Estimated by a model fitted to DFT

Crystal, Method, Remark, Work of separation W_sep [J/m²]
cubic CoSi2(110) on top of cubic RbBr(100), ML-predicted r2SCAN+rVV10, this method failed a lab check: work of separation, 0.37
cubic Mg3NF3(100) on top of orthorhombic PbZrO3(001), ML-predicted r2SCAN+rVV10, -, 2.56
cubic ThSe(100) on top of trigonal SrZn2P2(0001), ML-predicted r2SCAN+rVV10, this method failed a lab check: work of separation, 0.89
Fm-3m LaP(100) on P63/mmc BaAgP(10-10), ML-predicted r2SCAN+rVV10, -, 1.02
P-3m1 Ac2O3(0001) on Fm-3m MgS(100), ML-predicted r2SCAN+rVV10, -, 1.26
P63/mmc Ti3Al(0001) on P213 PtAl(110), ML-predicted r2SCAN+rVV10, -, 4.16
Fm-3m LaTe(100) on P212121 Ag2SiO3(001), ML-predicted r2SCAN+rVV10, this method failed a lab check: work of separation, 1.96
rhombohedral CsICl2(01-12) on top of hexagonal Zr2N2S(0001), ML-predicted r2SCAN+rVV10, -, 0.3